These calculated values have been blurred a little, so none is exact.

The approximate r2SCAN functional places the E_rel (lowest found at r = 5.39 Å, q = -1, zero at the nearest pair) for an Al–vacancy defect pair (AlZn–VZn) in sphalerite (zinc monosulfide) at about 0.24 eV.
The approximate HSE06 result for the transition level ε(+/2+) measured from the VBM of a substitutional S impurity at the C site (SC) in 4H-carborundum is about 2.5 eV.
The approximate dielectric-dependent hybrid + spin-orbit coupling data give the conduction band offset (KTa0.5Nb0.5O3 relative to PbHfO3) for the PbHfO3/KTaxNb1−xO3 (x = 0.5) interface, coherently strained to (001)-oriented KTa0.5Nb0.5O3 (remark: this method failed a lab check: barrier for electrons) as about -0.44 eV.
In the approximate r2SCAN description of the Ti–vacancy pair moving on the Ge sublattice in rutile germanium(IV) oxide (-4 charge state), the highest transition-state energy among solute hops is about 3.6 eV.
Within approximate HSE06, the E_bind ((C_Al-La_Al)′′′′′ from C_Al′′′ + La_Al^× + 2 e⁻, positive means attraction) for a C–La defect pair (CAl–LaAl) in α-aluminum(III) oxide (remark: C_Al–La_Al(-5) can rearrange into a lower defect; C_Al–La_Al(-5) has rearranged away from the named sites; the host may rearrange around C_Al–La_Al(-5); C_Al–La_Al(-5) may not be converged; the host may rearrange around C_Al(-3)) comes to 4.2 eV.
In this work, the impurity segregation energy (interface minus bulk Si0.75Ge0.25) for Cu in an interfacial interstitial site of the Si-on-Si0.75Ge0.25(001) heterostructure (1.66 × 10¹⁴ atoms per square centimeter) (remark: the alloy is an ordered stand-in) at the approximate r2SCAN level is -0.1 eV.
Based on approximate r2SCAN, the solute segregation energy at the strongest trapping site for Sc-doped Pt at 500 K is estimated at -0.3 eV.
Approximate HSE06 predicts the metastable donor ionization energy (0/+) for an O–vacancy defect pair (OP–VP) in zincblende gallium monophosphide (remark: the host may rearrange around O_P–v_P(0); O_P–v_P can rearrange into a lower defect) to be about 1.25 eV.
Using approximate HSE06, we find that the transition level ε(3+/4+) measured from the VBM for a Ge–vacancy defect pair (GeAl–VN) in wurtzite aluminium nitride (remark: Ge_Al–v_N(+4) may not be converged; at or just beyond a band edge in HSE06) is about -0.10 eV.
The entry for the Si0.75Ge0.25/Si(001) heterojunction with Se on an interfacial Ge or Si site (1.69 × 10¹⁴ atoms per square centimeter) (remark: the alloy is an ordered stand-in) records the approximate HSE06 impurity energy in bulk Si0.75Ge0.25 relative to bulk silicon as about -0.09 eV.
Within approximate r2SCAN+rVV10 with HSE06 band edges, the barrier height ΦBn for I4/mcm Zr2Si(101) on Cmc21 Ge2ON2(110) (remark: this method failed a lab check: a barrier's change between two metals on one substrate) comes to about 1.49 eV.
When the Ge-on-Ga or Ge-on-In substitutional defect at the interface of In0.25Ga0.75As on (001) GaAs (0.78 × 10¹⁴ atoms per square centimeter) is treated with approximate r2SCAN, the impurity segregation energy (interface minus bulk In0.25Ga0.75As) is 0.06 eV.
Turning to a Ca–vacancy defect pair (CaGa–VGa) in wurtzite gallium mononitride (P63mc) (remark: the host may rearrange around Ca_Ga–v_Ga(0); the host may rearrange around Ca_Ga–v_Ga(-1); Ca_Ga–v_Ga can rearrange into a lower defect), the approximate r2SCAN acceptor ionization energy (−/0) amounts to about 1.0 eV.
In the case of Ru migration by the interstitial mechanism in InP (F-43m, zinc-blende, charge 0, unpaired electrons: 2), the E_mig for 3D diffusion from approximate HSE06 is 0.2 eV.
In this work, the donor ionization energy (0/+) for a Hf–Ti defect pair (HfAl–TiAl) in wurtzite aluminium nitride at the approximate HSE06 level is about 1.38 eV.
With approximate r2SCAN, the E_bind ((Ga_Hf-Y_Hf)′′′′ from Ga_Hf′′′ + Y_Hf′, positive means attraction) for a Ga–Y defect pair (GaHf–YHf) in ordered Hf0.5Zr0.5O2 (Pc, ordered arrangement of the alloy atoms) (remark: some electrons of Ga_Hf–Y_Hf(-4) may be the host's own; the host may rearrange around Ga_Hf–Y_Hf(-4); some electrons of Ga_Hf(-3) may be the host's own; the host may rearrange around Ga_Hf(-3)) is -0.5 eV.
Approximate r2SCAN+rVV10 with HSE06 band edges conduction band offset (ZnO relative to HfO2) for HfO2(001) (Pbca) with a ZnO(10-10) overlayer: -1.36 eV.
